Machine-learning estimates, not calculations

## tungsten(110) on top of rhombohedral trifluoride-structured aluminum fluoride (10−10)
estimated r²SCAN+rVV10 results
remark: this method failed a lab check: a work of adhesion's change between two substrates
interface separation energy: 0.91 J m⁻²

## P-6m2 WC(10-11) on Fd-3m LiGa(111)
estimated r²SCAN+rVV10 results
work of separation per unit area: 2.49 J m⁻²

## P4/mbm Nb3B2(111) on Pm-3m SmRh(100)
estimated r²SCAN+rVV10 results
work of separation per unit area: 4.69 J m⁻²

## mercuric fluoride (110) (Fm-3m) on a manganese(II) fluoride (100) (P4₂/mnm) substrate
estimated r²SCAN+rVV10 results
work of separation per unit area: 0.71 J m⁻²

## strontium(10-10) (P6₃/mmc) on a LaCu₂(0001) (P6/mmm) substrate
estimated r²SCAN+rVV10 results
work of separation per unit area: 2.22 J m⁻²

## Y₄C₅(010) (Pbam) on a dicalcium stannide (100) (Pnma) substrate
estimated r²SCAN+rVV10 results
remark: this method failed a lab check: work of separation
work of separation per unit area: 1.42 J m⁻²

## hafnium diboride (0001) (P6/mmm) on a beryllium telluride (111)A (F-43m) substrate
estimated r²SCAN+rVV10 results
remark: this method failed a lab check: work of separation
work of separation per unit area: 2.55 J m⁻²

## ruthenium aluminide (110) on top of rock salt-structured zirconium nitride (110)
estimated r²SCAN+rVV10 results
remark: this method has passed no lab check, and failed one on pairs that react
interface separation energy: 3.55 J m⁻²

## nickel(001) on top of WSi-ended W5Si3-structured pentatungsten trisilicide (110)
estimated r²SCAN+rVV10 results
remark: this method has passed no lab check, and failed one on pairs that react
interface separation energy: 4.97 J m⁻²

## gallium oxide (10-11) (R-3c) on a SrCaSi(100) (Pnma) substrate
estimated r²SCAN+rVV10 results
work of separation per unit area: 2.33 J m⁻²

## rhodium silicide (110) (P2₁3) on an YCuS₂(001) (Pnma) substrate
estimated r²SCAN+rVV10 results
remark: this method failed a lab check: work of separation
work of separation per unit area: 0.71 J m⁻²

## TbHg(110) (Pm-3m) on a tantalum nitride (100) (Fm-3m) substrate
estimated r²SCAN+rVV10 results
work of separation per unit area: 2.27 J m⁻²